Machine-learning estimates for possibly hypothetical materials:

Formula	Space group	Theory	Elastic constant C66 [GPa]
Co3Al2Si3	P-1	ML-r²SCAN	92.8
In4Zn2Mg3	C2/m	ML-r²SCAN	13.9
HfMo6V	Cmmm	ML-r²SCAN	75.0
O7S2Sr	P-1	ML-r²SCAN	6.9
Ca2Ir5P4	Fmmm	ML-r²SCAN	71.4
BaCdMg2OSb2	P-1	ML-r2SCAN+rVV10	31.3
MgNiO7P2	P-1	ML-r2SCAN+U	63.8
Al3BiCa6GaMg10	Fddd	ML-r2SCAN+rVV10	28.6
AuCrP4Sc3Y3	P-1	ML-r²SCAN	64.0
Ca2Se4Zr	I4/mmm	ML-r2SCAN+rVV10	25.0
Sc4La2TeSe	P2/m	ML-r²SCAN	38.6
HfIr3Pt4	P4/mmm	ML-r²SCAN	125.9
Nb4O11Ra4	P4/mmm	ML-r²SCAN	94.7
Ga3Mg3Pd2Pt4Rh12	Cm	ML-r²SCAN	97.2
Hf14O40Sn3Ti3	Fdd2	ML-r²SCAN	94.7
Hg3Ir16Ru8Sn6	Pmm2	ML-r²SCAN	91.7